According to ML-r2SCAN, Ru2 Si2 Sm1 (I4/mmm, tetragonal) has a volume per atom of 17 Å^3/atom.
According to ML-r2SCAN+rVV10, W5Si3(101) (I4/mcm)/YZn(110) (Pm-3m) has a d_min (film–substrate) of 2.6 Å.